ML estimates for materials that may not exist.

TiMnCuMo₂Pd₂W in P3̄m1, No. 164 was studied in ML-DFT (r2SCAN), where its absorption of a small sphere in water (400 to 700 nm) equals 9.8 μm²/μm³. Ta₁₈Ni₂Pd₃W₈ in P3m1, No. 156 was studied in ML-DFT (r2SCAN), where its absorption of a small sphere in water (400 to 700 nm) equals 11.6 μm²/μm³. Ba3Ni in P4/mmm was studied in ML-r2SCAN+rVV10, where its absorption of a small sphere in water (400 to 700 nm) equals 30.7 μm²/μm³. SrLa₂Ge in P4mm, No. 99 was studied in ML-DFT (r2SCAN), where its absorption of a small sphere in water (400 to 700 nm) equals 20.5 μm²/μm³. Within ML-DFT (r2SCAN), Ta₂AlZn₃ in P6₃/mmc, No. 194 is found to have an absorption of a small sphere in water (400 to 700 nm) of 13.3 μm²/μm³. Bi3ZnSc in Cmcm was studied in ML-DFT (r2SCAN), where its absorption of a small sphere in water (400 to 700 nm) equals 11.5 μm²/μm³. TaRhZn₂ in F4̄3m, No. 216 was studied in ML-DFT (r2SCAN), where its absorption of a small sphere in water (400 to 700 nm) equals 10.6 μm²/μm³. Within ML-DFT (r2SCAN), Co2SiAg3Ge3 in Cmmm is found to have an absorption of a small sphere in water (400 to 700 nm) of 12.9 μm²/μm³.